Approximate values: calculated results with some random noise added.

In the approximate r2SCAN meta-GGA description of a complex of an aluminum-on-silicon substitution and a fluorine-on-oxygen substitution in α-quartz SiO2 (P3221, #154), the transition level (0/-2) above Ev is 5.7 eV.
The migration energy (Em) for three-dimensional transport for Co migration by the interstitial mechanism in Sc2O3 (Ia-3, bixbyite, charge +3) (remark: r2SCAN's barrier changed by -0.30 eV from the smaller supercell to the larger, so it may not be converged in the cell's size; At the highest saddle the closed shell isn't the lowest electronic state; If the spin changes on the way, to 2 unpaired electrons, the barrier in r2SCAN in the smaller cell could be as low as 2.16 eV; If the spin changes on the way, to 4 unpaired electrons, the barrier in r2SCAN could be as low as 2.07 eV; If the spin changes on the way, to 4 unpaired electrons, the barrier in HSE06 could be as low as 1.94 eV), according to approximate HSE06 hybrid DFT, is 3.36 eV.
Applied to cadmium-vacancy-assisted migration of cadmium-site copper in zinc blende CdTe (-3 charge state) (remark: The guest and the vacancy have formal charges of one sign, so they may repel, and be kept together only by the definition), approximate r2SCAN meta-GGA gives the migration energy (Em) for three-dimensional transport as about 0.72 eV.
This section concerns Sb solute in Ti at 450 K, whose segregation energy at the most favorable site in approximate r2SCAN meta-GGA is 0.00 eV.
Approximate HSE06 hybrid DFT | a complex of a hafnium-on-aluminum substitution and a vacant lanthanum site in rhombohedral LaAlO3 (remark: the host may rearrange around Hf_Al–v_La(+2); a lower state of Hf_Al–v_La(+2) may be missing) | binding energy Eb (p-type limit, EF = Ev, energy cost of separating the pair) | 0.43 eV
Next is tetragonal BaCu2O2(100)/antifluorite Li2O(111), where approximate r²SCAN+rVV10 with HSE06 band edges puts the barrier height for holes going from the film to the substrate at about 1.24 eV.
The table lists the approximate r2SCAN meta-GGA transition level (+2/0) above Ev for a complex of a boron-on-beryllium substitution and interstitial hydrogen in bromellite (BeO) as about 3.71 eV.
We consider the Cd0.9375Mg0.0625S0.875Te0.125/Zn0.1875Cd0.8125S0.375Se0.625 heterojunction, coherently strained to (001)-oriented ZnS0.125Te0.875, for which the approximate HSE06+SOC barrier height for holes going from the first layer to the second layer is about -0.1 eV.
At the approximate PBE0 level, the binding energy Eb ((F_O–Y_Hf)[-2] formed from F_O[-1] + Y_Hf[-1], energy cost of separating the pair) for a complex of a fluorine-on-oxygen substitution and an yttrium-on-hafnium substitution in ordered Hf0.5Zr0.5O2 (Pc, #7, an ordered alloy) is about 0.22 eV.
Approximate r2SCAN meta-GGA | Cd in place of Al or Ga at the interface of AlAs on GaAs(001) (1.56×10¹⁴ per cm²) | E(Ga site, 2nd GaAs atomic layer) − E(main interface site) | about 0.0 eV
The ΔE_seg (In0.25Ga0.75N bulk → interface) obtained with approximate r2SCAN meta-GGA for As in place of N at the interface of In0.25Ga0.75N on GaN(0001) (2.85×10¹⁴ per cm²) is about -0.2 eV.
